Surrogate-model predictions

estimated r²SCAN+rVV10 predicts that a film of Au(111) on YF3(001) (β-YF3 structure) (remark: this method failed a lab check: a work of adhesion's change between two substrates) has a work of separation of 0.51 J m-2. estimated r²SCAN+rVV10 predicts that a tetragonal V5Si3(110)/tetragonal CrO2(100) junction has a work of separation of 3.63 J m-2.